{"compound": "As₂CdSbO₆", "space_group": "No. 14", "system": "calculated at 300 K", "method": "ML-r2SCAN+U", "median speed (heat carriers) [km/s]": 1.86}
{"compound": "K₉Ta₂Hg₂Bi₃O₁₆", "space_group": "No. 227", "system": "calculated at 300 K", "method": "ML-r2SCAN", "median speed (heat carriers) [km/s]": 1.84}